Surrogate-model predictions for known or invented materials (not first-principles results)

## UNa6O6 (space group Cc)
ML-r2SCAN results
static relative permittivity: 8

## K3Ta3O6(GaO3)2 (space group P-62m)
ML-r2SCANh results
static relative permittivity: 37

## C8H13NO3 (space group P-1)
ML-r2SCAN results
static relative permittivity: 3.8

## Ti3Hg2O8 (space group C2/c)
ML-r2SCAN and HSE06 results
static relative permittivity: 37

## In2HfO5 (space group C2/c)
ML-r2SCAN results
static relative permittivity: 21

## V4CuHgO12 (space group P-4)
ML-r2SCAN results
static relative permittivity: 12

## CaMgGeO4 (space group P4122)
ML-r2SCAN results
static relative permittivity: 9

## MoNiO4 (space group P21212)
ML-HSE06 results
static relative permittivity: 13

## ZrAg2SrSe2S2 (space group C2)
ML-r2SCAN and r2SCAN+rVV10 results
static relative permittivity: 16

## Nb3InO9 (space group Pmc21)
ML-r2SCAN results
static relative permittivity: 65

## B2SnSiN4 (space group I-4)
ML-r2SCAN results
static relative permittivity: 17

## double perovskite WNiBa2O6
ML-HSE06 results
static relative permittivity: 20

## AlGd2InO6 (space group P21/m)
ML-r2SCAN results
static relative permittivity: 21

## Si3Ge5As6N2 (space group P1)
ML-r2SCAN results
static relative permittivity: 12

## CaVP2O7 (space group P21/c)
ML-r2SCAN0 results
static relative permittivity: 7

## SrTeO3 (space group P21)
ML-r2SCAN results
static relative permittivity: 10